# A fitted model's guesses for real and hypothetical materials (not calculations)

When C$_{16}$H$_{20}$O$_{2}$ (P$\bar{1}$) is calculated with ML-HSE06+D3, the estimated energy band gap is 4.48 eV.
We ran ML-DD-RSH-CAM with spin-orbit coupling on W$_{2}$TeS$_{3}$ (P3m1) and found that its estimated energy band gap is 0.68 eV.
When Li$_{3}$Se$_{2}$ (R32) is calculated with ML-HSE06, the estimated energy band gap is 2.32 eV.
When VTaCa$_{2}$O$_{6}$ (P$\bar{1}$) is calculated with ML-HSE06, the estimated energy band gap is 2.56 eV.
We ran ML-HSE06 on Cr$_{3}$Zr$_{2}$Si$_{4}$ (P2$_{1}$/c) and found that its estimated energy band gap is 0.00 eV.
When SnF2 (P42/mnm) is calculated with ML-HSE06, the estimated energy band gap is 3.59 eV.
When Ba2CaB6O12 (C2/m) is calculated with ML-HSE06, the estimated energy band gap is 6.68 eV.
When IrIn$_{10}$S$_{10}$ (Pbam) is calculated with ML-HSE06, the estimated energy band gap is 0.08 eV.
We ran ML-HSE06 on Li2Sc2TiS6 (C2/m) and found that its estimated energy band gap is 1.67 eV.
We ran ML-HSE06 on Li$_{4}$Bi$_{2}$S$_{5}$ (R$\bar{3}$m) and found that its estimated energy band gap is 2.16 eV.
We ran ML-HSE06 on Zn$_{3}$MgSiN$_{4}$ (P4$_{2}$/m) and found that its estimated energy band gap is 2.55 eV.
When KRbAlGaSi3O10 (Fdd2) is calculated with ML-HSE06, the estimated energy band gap is 6.31 eV.
We ran ML-HSE06 on LaAg6F12 (Cc) and found that its estimated energy band gap is 0.74 eV.
We ran ML-HSE06 on Pd$_{2}$AlCaF$_{13}$ (C2/c) and found that its estimated energy band gap is 3.69 eV.
When SiC$_{3}$H$_{9}$Br (P6$_{3}$) is calculated with ML-HSE06, the estimated energy band gap is 6.45 eV.
When Pt$_{2}$Ir$_{3}$Fe$_{2}$ (Cmcm) is calculated with ML-HSE06, the estimated energy band gap is 0.00 eV.
When LaLi$_{3}$As$_{2}$ (R$\bar{3}$m) is calculated with ML-DD-RSH-CAM with spin-orbit coupling, the estimated energy band gap is 0.91 eV.
We ran ML-HSE06 on Be$_{2}$K$_{5}$BrCl$_{8}$ (P3m1) and found that its estimated energy band gap is 6.22 eV.
We ran ML-HSE06 on AgCoSe$_{2}$O$_{6}$ (C2/m) and found that its estimated energy band gap is 2.27 eV.
When Zn$_{12}$BeMg$_{3}$Te$_{4}$As$_{12}$ (I$\bar{4}$2m) is calculated with ML-HSE06+D3, the estimated energy band gap is 1.03 eV.
When HfMg2Ta2CdO10 (C2/c) is calculated with ML-HSE06, the estimated energy band gap is 5.25 eV.
We ran ML-HSE06 on Hf$_{2}$In$_{2}$Ca$_{3}$SiO$_{12}$ (I4$_{1}$/acd) and found that its estimated energy band gap is 4.88 eV.
We ran ML-HSE06 on EuKPSe$_{4}$ (P2$_{1}$/m) and found that its estimated energy band gap is 1.49 eV.
When HfClIn (P21/m) is calculated with ML-HSE06, the estimated energy band gap is 0.00 eV.